Surrogate-model predictions

At the surrogate r2SCAN+rVV10 level, R-3c NdAlO3(10-14) on P21/m ZrSe3(001) shows a W_sep of 0.5 J m-2.
According to surrogate r2SCAN+rVV10, a C2/c Al2Ge2O7(11-1)/Fm-3m LiBr(110) stack has a W_sep of 0.6 J m-2.
According to surrogate r2SCAN+rVV10, Fm-3m AcH2(110) on Fm-3m PbSe(110) (remark: this method failed a lab check: work of separation) has a W_sep of 1.3 J m-2.
At the surrogate r2SCAN+rVV10 level, a Pm-3m TmIn3(111)/P63/mmc V2AlC(10-10) stack shows a W_sep of 1.9 J m-2.
According to surrogate r2SCAN+rVV10, a Pnma GeSe(100)/P-3m1 MgBr2(0001) stack has a W_sep of 0.2 J m-2.
At the surrogate r2SCAN+rVV10 level, a Pnma Ni2Ge(001)/Cmce Ga(111) stack shows a W_sep of 3.3 J m-2.
According to surrogate r2SCAN+rVV10, Pm-3m TmIn3(110) on Fm-3m YH2(110) has a W_sep of 1.6 J m-2.
At the surrogate r2SCAN+rVV10 level, C2/c Y2GeO5(10-1) on R-3m BaGeF6(11-20) shows a W_sep of 0.8 J m-2.
At the surrogate r2SCAN+rVV10 level, a Pm-3m TiRu(100)/P63/mmc Na3Sb(10-10) stack (remark: this method failed a lab check: work of separation) shows a W_sep of 1.3 J m-2.
At the surrogate r2SCAN+rVV10 level, Zr-terminated ZrB2(0001) covered by V(110) (remark: this method has passed no lab check, and failed one on pairs that react) shows a W_sep of 4.4 J m-2.
At the surrogate r2SCAN+rVV10 level, a Pm-3m AuZn(110)/Fd-3m LaNi2(110) stack shows a W_sep of 2.9 J m-2.
At the surrogate r2SCAN+rVV10 level, a F-43m GaAs(100)/R-3m NaInSe2(10-14) stack shows a W_sep of 0.7 J m-2.
At the surrogate r2SCAN+rVV10 level, a Fm-3m Cu(110)/Pm-3m HoTl(110) stack shows a W_sep of 2.7 J m-2.
At the surrogate r2SCAN+rVV10 level, a Pm-3m LiTl(110)/Pnnm CaCl2(010) stack (remark: this method failed a lab check: work of separation) shows a W_sep of 0.4 J m-2.
According to surrogate r2SCAN+rVV10, a P63mc GaN(11-20)/I4/m CsAgO(110) stack has a W_sep of 0.5 J m-2.
According to surrogate r2SCAN+rVV10, a P63/mmc Mg(10-11)/P42/mnm MoO2(101) stack has a W_sep of 2 J m-2.
At the surrogate r2SCAN+rVV10 level, an Immm Na2PtO2(010)/Pn-3m SiC2N4(100) stack shows a W_sep of 0.8 J m-2.
At the surrogate r2SCAN+rVV10 level, Pm-3m Mg3NF3(100) on R-3m CuAlO2(01-12) shows a W_sep of 1.4 J m-2.
According to surrogate r2SCAN+rVV10, a F-43m BP(110)/P-6m2 GaSe(0001) stack has a W_sep of 0.3 J m-2.
At the surrogate r2SCAN+rVV10 level, Fm-3m ThN(111) on Pm-3m HfIr3(111) shows a W_sep of 4.4 J m-2.
According to surrogate r2SCAN+rVV10, corundum-structured Al2O3(0001) covered by Pd(111) (remark: this method failed a lab check: a work of adhesion's change between two substrates) has a W_sep of 1.3 J m-2.
At the surrogate r2SCAN+rVV10 level, a Pnnm CuSe2(010)/Pnnm OsP2(010) stack (remark: this method failed a lab check: work of separation) shows a W_sep of 1.7 J m-2.
According to surrogate r2SCAN+rVV10, a P63/mmc Be(0001)/Fd-3m MgAl2O4(100) stack (remark: this method failed a lab check: work of separation) has a W_sep of 1.5 J m-2.
At the surrogate r2SCAN+rVV10 level, a P-1 HfZrO4(001) [baddeleyite (001)]/I41/a CaMoO4(001) stack shows a W_sep of 2.3 J m-2.
According to surrogate r2SCAN+rVV10, a Pm-3m RbAu(110)/I4/mmm K2MgH4(001) stack has a W_sep of 0.3 J m-2.
According to surrogate r2SCAN+rVV10, a Cmcm AgCuS(001)/I41/amd BaCu2O2(112) stack has a W_sep of 1.3 J m-2.
According to surrogate r2SCAN+rVV10, LaGaO3(120) covered by Tl(0001) (remark: this method failed a lab check: a work of adhesion's change between two substrates) has a W_sep of 0.6 J m-2.
At the surrogate r2SCAN+rVV10 level, a Pnma TiB(101)/P63/m PrBr3(10-10) stack (remark: this method failed a lab check: work of separation) shows a W_sep of 1.2 J m-2.
At the surrogate r2SCAN+rVV10 level, a P63/mmc NbSe2(0001)/C2/m Lu2Si2O7(010) stack (remark: this method failed a lab check: work of separation) shows a W_sep of 0.6 J m-2.
At the surrogate r2SCAN+rVV10 level, a P6/mmm CoSn(0001)/Im-3m W(100) stack shows a W_sep of 5.2 J m-2.
According to surrogate r2SCAN+rVV10, I4/m Ga2Te5(121) on Ibam SiSe2(010) has a W_sep of 0.2 J m-2.
At the surrogate r2SCAN+rVV10 level, a Fd-3m LaMg2(110)/C2/c LiTa3O8(110) stack (remark: this method failed a lab check: work of separation) shows a W_sep of 1.5 J m-2.